Surrogate-model predictions

Q: What does ML-predicted HSE06 give for a complex of a Ga atom occupying an O site and a Ni atom at an interstitial site in β-Ga2O3 (remark: shallow levels aren't counted)?
A: The energy of the +5/+3 transition above the valence band top is 1.83 eV.

Q: What does ML-HSE06 give for C at an O site next to an extra, interstitial Cu atom in monoclinic ZrO2 (P21/c) (remark: shallow levels aren't counted)?
A: The transition level for +7/+5 relative to the VBM is 2.27 eV.

Task: estimate the ML-estimated HSE06 result for the 1NN complex of the Se-on-N substitution with a vacancy left by a missing B atom in h-BN (P63/mmc) (remark: shallow levels aren't counted).
Answer: location of ε(+2/+1) above the valence band edge 0.05 eV

Task: estimate the ML-HSE06 result for the Y_Hf-V_Hf complex in o-HfO2 (Pca21) (remark: shallow levels aren't counted).
Answer: ε(-3/-5) above the valence band maximum 2.18 eV

Task: estimate the surrogate HSE06 result for a nearest-neighbor pair of a fluorine interstitial and yttrium at a silicon site in α-quartz SiO2 (remark: shallow levels aren't counted).
Answer: energy of the -1/-2 transition above the valence band top 3.58 eV

Task: estimate the ML-predicted HSE06 result for a vacancy of O next to interstitial Li in wurtzite ZnO (remark: shallow levels aren't counted).
Answer: +3/+1 level relative to the VBM 1.14 eV

Task: estimate the surrogate HSE06 result for Ag in place of one Si atom paired with P at an O site in orthorhombic Si2N2O (remark: shallow levels aren't counted).
Answer: -2/-3 level relative to the VBM 4.06 eV

Q: What does estimated HSE06 give for Be occupying one Al site next to the Al_i defect in w-AlN (remark: shallow levels aren't counted)?
A: The thermodynamic +2/0 level above the valence band is 4.46 eV.

Q: What does ML-predicted HSE06 give for one O atom in an interstitial position and Mn on the Ga sublattice side by side in wurtzite GaN (remark: shallow levels aren't counted)?
A: The +2/+1 level relative to the VBM is 0.24 eV.

Q: What does ML-estimated HSE06 give for F at a site normally held by O and C on the O sublattice side by side in θ-Al2O3 (remark: shallow levels aren't counted)?
A: The transition level above valence band (+4/+3) is 1.12 eV.

Q: What does ML-predicted HSE06 give for B on Zn's site next to Ta on Zn's site in zinc-blende ZnS (F-43m) (remark: shallow levels aren't counted)?
A: The ε(+2/+1) − E_V is 2.43 eV.

Task: estimate the ML-predicted HSE06 result for substitutional Zn on the Y sublattice beside Si in place of one O atom in bixbyite Y2O3 (remark: shallow levels aren't counted).
Answer: ε(+5/+3) − E_V 2.05 eV

Q: What does estimated HSE06 give for Lu on C's site next to S on C's site in 4H-SiC (remark: shallow levels aren't counted)?
A: The transition level for +4/+3 relative to the VBM is 0.08 eV.

Q: What does ML-HSE06 give for a complex of Au on the Si sublattice and an interstitial Co atom at nearest-neighbour separation in silicon (remark: shallow levels aren't counted)?
A: The ε(0/-1) − E_V is 0.76 eV.

Q: What does surrogate HSE06 give for a single Re atom replacing Si immediately neighbouring Lu occupying one Si site in HfSiO4 (I41/amd) (remark: shallow levels aren't counted)?
A: The ε(-1/-2) above the valence band maximum is 5.79 eV.

Q: What does ML-HSE06 give for the nearest-neighbour configuration of Al at a site normally held by Ti and a single In atom replacing Ti in anatase TiO2 (I41/amd) (remark: shallow levels aren't counted)?
A: The E(+1/0) − E_VBM is 0.65 eV.

Task: estimate the ML-estimated HSE06 result for W on In's site next to W on In's site in crystalline InGaZnO4, with Ga and Zn ordered in rows (remark: shallow levels aren't counted).
Answer: transition level for +4/+3 relative to the VBM 2.08 eV

Task: estimate the ML-estimated HSE06 result for the O_C substitutional defect paired with a single Cl atom replacing C at nearest-neighbour distance in diamond (C) (remark: shallow levels aren't counted).
Answer: ε(+1/0) above the valence band maximum 3.56 eV

Task: estimate the ML-estimated HSE06 result for interstitial H next to a N_i interstitial in fluorite CaF2 (remark: shallow levels aren't counted).
Answer: thermodynamic charge transition level (0/-2) from the valence band 7.25 eV

Task: estimate the surrogate HSE06 result for F substituting for P next to Ta on the In site in zinc-blende InP (remark: shallow levels aren't counted).
Answer: +1/0 ionization level above the VBM 1.13 eV

Task: estimate the ML-estimated HSE06 result for S in place of one W atom beside Nb replacing a W atom in bulk 2H-WS2 (remark: shallow levels aren't counted).
Answer: (0/-1) level measured from the valence band maximum 0.06 eV

Task: estimate the ML-estimated HSE06 result for a complex of substitutional Y on the Sr site and a single Sr vacancy at nearest-neighbour separation in antiferrodistortive SrTiO3 (remark: shallow levels aren't counted).
Answer: ε(+1/-1) above the valence band maximum 0.65 eV

Q: What does ML-HSE06 give for silicon on the lanthanum site beside aluminum at a lanthanum site in hexagonal La2O3 (remark: shallow levels aren't counted)?
A: The location of ε(+1/-1) above the valence band edge is 4.65 eV.

Q: What does estimated HSE06 hybrid DFT give for Cd on Te's site next to interstitial vanadium (V, which isn't a vacancy) in zinc-blende CdTe (F-43m) (remark: shallow levels aren't counted)?
A: The transition level above valence band (+3/+2) is 0.6 eV.